{"compound": "Cs2Mo4O13", "space_group": "R3", "method": "ML-r2SCAN+U", "elastic constant (C12) [GPa]": 19}
{"compound": "Sc3MnGe3", "space_group": "C2/m", "method": "ML-r²SCAN", "elastic constant (C12) [GPa]": 60}
{"compound": "CaHf4S8", "space_group": "R-3m", "method": "ML-r²SCAN", "elastic constant (C12) [GPa]": 32}
{"compound": "Fr2Ga2Cu4GeS11", "space_group": "P4/mmm", "method": "ML-r2SCAN+rVV10", "elastic constant (C12) [GPa]": 25}
{"compound": "Y3Ni2Sn4", "space_group": "C2/m", "method": "ML-r²SCAN", "elastic constant (C12) [GPa]": 66}
{"compound": "BIrO4", "space_group": "P2_1/c", "method": "ML-r²SCAN", "elastic constant (C12) [GPa]": 148}
{"compound": "CaS2", "space_group": "C2/c", "method": "ML-r2SCAN+rVV10", "elastic constant (C12) [GPa]": 33}
{"compound": "Pr3InO6", "space_group": "Cmc21", "method": "ML-r²SCAN", "elastic constant (C12) [GPa]": 82}
{"compound": "CaCuGa2", "space_group": "Cmcm", "method": "ML-r²SCAN", "elastic constant (C12) [GPa]": 32}
{"compound": "RaCa16Sb7As8Au16", "space_group": "Pm", "method": "ML-r²SCAN", "elastic constant (C12) [GPa]": 43}
{"compound": "RuCAs4", "space_group": "P2/m", "method": "ML-r²SCAN", "elastic constant (C12) [GPa]": 74}
{"compound": "Ag2As", "space_group": "I4/mmm", "method": "ML-r2SCAN+rVV10", "elastic constant (C12) [GPa]": 63}
{"compound": "Y4CaAl5Sn", "space_group": "P-6m2", "method": "ML-r²SCAN", "elastic constant (C12) [GPa]": 40}
{"compound": "Sc2Al3", "space_group": "Fdd2", "method": "ML-r²SCAN", "elastic constant (C12) [GPa]": 48}
{"compound": "NdPd4B", "space_group": "P6/mmm", "method": "ML-r²SCAN", "elastic constant (C12) [GPa]": 111}
{"compound": "HfGaSi", "space_group": "Cmcm", "method": "ML-r²SCAN", "elastic constant (C12) [GPa]": 80}
{"compound": "Hf3O5", "space_group": "P63/mmc", "method": "ML-r²SCAN", "elastic constant (C12) [GPa]": 167}
{"compound": "La7Os4C9", "space_group": "C2/m", "method": "ML-r²SCAN", "elastic constant (C12) [GPa]": 65}
{"compound": "TiBeSi", "space_group": "P-6m2", "method": "ML-r²SCAN", "elastic constant (C12) [GPa]": 80}
{"compound": "SrNi2Ga5", "space_group": "C2/m", "method": "ML-r²SCAN", "elastic constant (C12) [GPa]": 54}
{"compound": "Ti2AlInPd6S7O7", "space_group": "P21/c", "method": "ML-r²SCAN", "elastic constant (C12) [GPa]": 62}
{"compound": "Ho2Zn4In5NiAg3", "space_group": "Amm2", "method": "ML-r²SCAN", "elastic constant (C12) [GPa]": 61}
{"compound": "Al23Ge6MoO48", "space_group": "Pm", "method": "ML-r²SCAN", "elastic constant (C12) [GPa]": 120}
{"compound": "Fe3Zn2Ga", "space_group": "P4/mmm", "method": "ML-r²SCAN", "elastic constant (C12) [GPa]": 123}
{"compound": "Ba8Ca7MgSiGe7", "space_group": "P-62m", "method": "ML-r²SCAN", "elastic constant (C12) [GPa]": 17}
{"compound": "ScPdSb2", "space_group": "P-3m1", "method": "ML-r²SCAN", "elastic constant (C12) [GPa]": 71}
{"compound": "BaAl4GeTe8", "space_group": "C2", "method": "ML-r2SCAN+rVV10", "elastic constant (C12) [GPa]": 15}
{"compound": "Sr2IrInN", "space_group": "P4/mmm", "method": "ML-r²SCAN", "elastic constant (C12) [GPa]": 24}
{"compound": "Sr2AlSi2", "space_group": "C2/m", "method": "ML-r²SCAN", "elastic constant (C12) [GPa]": 27}
{"compound": "Mg3BeTe4O15", "space_group": "P-1", "method": "ML-r²SCAN", "elastic constant (C12) [GPa]": 59}
{"compound": "AcGeMoO6", "space_group": "P-1", "method": "ML-r2SCAN+U", "elastic constant (C12) [GPa]": 120}
{"compound": "Ag7SbTe6", "space_group": "R3", "method": "ML-r²SCAN", "elastic constant (C12) [GPa]": 38}